Predictions of a model fitted to DFT

1. TaN(100)/monolayer GeS: ML-r2SCAN+rVV10 energy per unit area to separate the interface into unrelaxed slabs 2.70 J/m2
2. Ta2Se/monolayer MoSSe (Se side down): ML-r2SCAN+rVV10 energy per unit area to separate the interface into unrelaxed slabs 0.34 J/m2
3. monolayer phosphorene on CoSi2(110): ML-r2SCAN+rVV10 energy per unit area to separate the interface into unrelaxed slabs 1.93 J/m2
4. ZrN(100)/monolayer α-In2Se3 (octahedral In down): ML-r2SCAN+rVV10 energy per unit area to separate the interface into unrelaxed slabs 2.04 J/m2